Estimates, from a fitted model

Columns: ML-estimated lattice constant c [Å]; ML-estimated formation enthalpy per atom [eV/atom]
hexagonal LiGa3Se1.99Te0.01O6F6 (P6_3mc): 10.89, -2.12
tetragonal Yb2MgSi2 (P4/mbm): 4.312, -0.63
hexagonal K3Ge2TmO7 (P6_3/mcm): 12.55, -2.46
Sr3In4Pd8 (P63mc): 8.85, -0.66
tetragonal SrPtP3 (I4mm): 8.86, -0.89
YMgBr (P-62m): 10.75, -1.16
hexagonal Cu0.528Au0.022In0.05Sn0.4 (P6_3/mmc): 10.71, -0.07
trigonal DyGe2Ga2 (P-3m1): 6.87, -0.47
tetragonal SmNiPO (P4/nmm): 8.94, -2.10
rhombohedral KZnB3F12 (R3): 14.74, -3.04
tetragonal Sc2WO6 (P4_2/mnm): 7.52, -3.18
tetragonal Hf4.5Os0.5P (P4/mcc): 5.71, -0.70
DyMn6AlGe5 (P6/mmm): 9.15, -0.34
tetragonal Nb2Os5RhC2 (P4/mbm): 4.306, -0.18
rhombohedral Na2MnTe2O6 (R-3m): 13.04, -1.63
hexagonal C4Ce2FLi3O12 (P6_3/mmc): 10.79, -2.49